{"formula": "Ba₃Y₄Mg₂Ga₆ intermetallic", "sg": "Cmcm", "xc": "ML-r²SCAN", "bare plasma frequency ωpl [eV]": 1.74}
{"formula": "Ba₁₆Ni₇PdPt₇ intermetallic", "sg": "Pm", "xc": "ML-r²SCAN+rVV10", "bare plasma frequency ωpl [eV]": 1.55}
{"formula": "LaRh₂In₃ intermetallic", "sg": "C2/m", "xc": "ML-r²SCAN", "bare plasma frequency ωpl [eV]": 3.16}
{"formula": "InGaSn", "sg": "I4mm", "xc": "ML-r²SCAN", "bare plasma frequency ωpl [eV]": 9.45}
{"formula": "TiFe6P4", "sg": "P-6m2", "xc": "ML-r²SCAN", "bare plasma frequency ωpl [eV]": 1.19}
{"formula": "LaScIr intermetallic", "sg": "Pnma", "xc": "ML-r²SCAN", "bare plasma frequency ωpl [eV]": 2.64}
{"formula": "Y₁₂AlGa₃Ag₂Bi₆", "sg": "P3̄m1", "xc": "ML-r²SCAN", "bare plasma frequency ωpl [eV]": 2.00}
{"formula": "PdSiSb", "sg": "P2₁/c", "xc": "ML-r²SCAN", "bare plasma frequency ωpl [eV]": 1.44}
{"formula": "Ba4SbN4", "sg": "C2", "xc": "ML-r²SCAN+rVV10", "bare plasma frequency ωpl [eV]": 0.71}
{"formula": "Ga3Te2", "sg": "R-3m", "xc": "ML-r²SCAN+rVV10", "bare plasma frequency ωpl [eV]": 4.97}
{"formula": "Ho₂₄CoBi₈Pd₃ intermetallic", "sg": "R3̄m", "xc": "ML-r²SCAN", "bare plasma frequency ωpl [eV]": 1.68}
{"formula": "SrAg₃Zn₂ intermetallic", "sg": "Cmcm", "xc": "ML-r²SCAN", "bare plasma frequency ωpl [eV]": 4.42}
{"formula": "Ba₃Ca₃TmZn₂Rh₈", "sg": "P6̄", "xc": "ML-r²SCAN", "bare plasma frequency ωpl [eV]": 2.73}
{"formula": "Pd₅Rh₆Al intermetallic", "sg": "Immm", "xc": "ML-r²SCAN", "bare plasma frequency ωpl [eV]": 4.16}
{"formula": "Au₄In₂Mg intermetallic", "sg": "P2₁/m", "xc": "ML-r²SCAN", "bare plasma frequency ωpl [eV]": 5.92}
{"formula": "Mo₄Ni₄Au₇ intermetallic", "sg": "I4/mmm", "xc": "ML-r²SCAN", "bare plasma frequency ωpl [eV]": 4.01}
{"formula": "Mg₅AgPt₄ intermetallic", "sg": "P4/mmm", "xc": "ML-r²SCAN", "bare plasma frequency ωpl [eV]": 6.56}
{"formula": "Co₂PtPd intermetallic", "sg": "P4/nmm", "xc": "ML-r²SCAN", "bare plasma frequency ωpl [eV]": 6.23}
{"formula": "BaGa4BiP2", "sg": "P4/mmm", "xc": "ML-r²SCAN", "bare plasma frequency ωpl [eV]": 4.34}
{"formula": "La3Ni2Sn7", "sg": "Cmmm", "xc": "ML-r²SCAN", "bare plasma frequency ωpl [eV]": 3.31}
{"formula": "Pt₅CuSn₂ intermetallic", "sg": "Pbam", "xc": "ML-r²SCAN", "bare plasma frequency ωpl [eV]": 3.06}
{"formula": "Ni₇Al₃ intermetallic", "sg": "C2/m", "xc": "ML-r²SCAN", "bare plasma frequency ωpl [eV]": 3.45}
{"formula": "Ba₂VGa₇ intermetallic", "sg": "P4̄m2", "xc": "ML-r²SCAN", "bare plasma frequency ωpl [eV]": 2.83}
{"formula": "Ti4AgPdAu7", "sg": "Pmm2", "xc": "ML-r²SCAN", "bare plasma frequency ωpl [eV]": 2.84}
{"formula": "NiMo6Se8", "sg": "P1", "xc": "ML-r²SCAN", "bare plasma frequency ωpl [eV]": 0.65}
{"formula": "Mg₁₀InFeAg₄Sn₄", "sg": "P3m1", "xc": "ML-r²SCAN", "bare plasma frequency ωpl [eV]": 3.40}
{"formula": "magnesium indium antimonide (Mg₉In₂Sb)", "sg": "P4/mmm", "xc": "ML-r²SCAN", "bare plasma frequency ωpl [eV]": 6.42}
{"formula": "cobalt silver phosphide (Co₆AgP₄)", "sg": "P6̄m2", "xc": "ML-r²SCAN", "bare plasma frequency ωpl [eV]": 2.09}
{"formula": "niobium antimonide (Nb₂Sb)", "sg": "Pnma", "xc": "ML-r²SCAN", "bare plasma frequency ωpl [eV]": 3.36}
{"formula": "Ru₂InAl intermetallic", "sg": "Fm3̄m", "xc": "ML-r²SCAN, from the Fermi surface", "mean free-carrier plasma frequency ωpl [eV]": 6.81}
{"formula": "Sr2Cu5Ca5", "sg": "Pmmm", "xc": "ML-r²SCAN", "bare plasma frequency ωpl [eV]": 3.80}
{"formula": "Sr₃CaCu₂Si₈Ir₆", "sg": "P2", "xc": "ML-r²SCAN", "bare plasma frequency ωpl [eV]": 3.14}